Formula, Space group, Case, Method, Remark, Result
Na2AuB5O9, P212121, -, ML-r²SCAN, -, high-frequency dielectric constant ε_∞ (r2SCAN) 2.6
cubic InSb (100) covered by bcc W (110), -, -, ML-r²SCAN+rVV10, this method failed a lab check, ideal work of separation (W_sep) 2.7 J/m^2
Al3In10Ga2As5P10, C2, P on Al's site, ML-r²SCAN+rVV10 with HSE06 band edges, further charges may be stable, (0/+1) defect level above the top of the valence band 1.1 eV
cubic SrSe (100)/tetragonal ScPO4 (100) stack, -, -, ML-r²SCAN+rVV10 with HSE06 band edges, -, VBO (SrSe − ScPO4) 3.5 eV
Na2Zr9C6O6, C2/m, -, ML-r²SCAN, -, plasma frequency 3.0 eV
RbAu4Al6, P-6m2, -, ML-r²SCAN, -, bulk modulus K 88 GPa
ScMgTe2I, C2/m, -, ML-GW (G₀W₀@r²SCAN), -, estimated band gap 2.2 eV
KBa3CaCO5F3, R3, -, ML-HSE, -, ε_∞ 2.6
amorphous As32Sb20S37Se11, -, -, ML-HSE, a learned potential made the glass, estimated electronic gap not counting tail states 2.1 eV
Tl2Zn3SnS6, P-3m1, -, ML-r²SCAN, -, ε_∞ 7.2
BaLaGeSn, Ima2, -, ML-r²SCAN+rVV10, -, estimated band gap 0.0 eV
La3PrV6Mo3, P4/nmm, -, ML-r²SCAN, -, modulus of rigidity (G) 24 GPa